Machine-learning estimates, not calculations

crystal & method & remark & W_sep [J/m²] \\
\hline
Fd-3m SrPd2(111) on P63/mmc Ho(0001) & ML-r2SCAN+rVV10 & - & 2.6 \\
Pm-3m TiRe(110) on Fd-3m LaPt2(110) & ML-r2SCAN+rVV10 & - & 3.9 \\
LiAlSi (110)/InSb (110) stack & ML-r2SCAN+rVV10 & - & 0.8 \\
GaAs (100)/ZrSe₃ (101) stack & ML-r2SCAN+rVV10 & - & 0.9 \\
CoAl (110) in contact with anatase-type TiO₂ (101) & ML-r2SCAN+rVV10 & this method failed a lab check: a work of adhesion's change between two substrates & 1.1 \\
Fd-3m YIr2(111) on P42/mnm RuO2(110) & ML-r2SCAN+rVV10 & - & 3.8 \\
ZrTe₃ (101̄)/NiAl (110) stack & ML-r2SCAN+rVV10 & - & 1.2 \\
monoclinic MoO₂ (101̄)/ScNi₂ (111) stack & ML-r2SCAN+rVV10 & - & 3.1 \\
Re (0001) in contact with MoB (110) & ML-r2SCAN+rVV10 & this method has passed no lab check, and failed one on pairs that react & 4.6 \\
Pt3Sn(111) on LaScO3(010) (orthorhombic perovskite structure) & ML-r2SCAN+rVV10 & this method failed a lab check: a work of adhesion's change between two substrates & 1.5 \\
Zr₅Si₃ (0001)/ErAs (100) stack & ML-r2SCAN+rVV10 & - & 2 \\
HfIr₃ (100)/AgLaOS (001) stack & ML-r2SCAN+rVV10 & this method failed a lab check: work of separation & 2.6 \\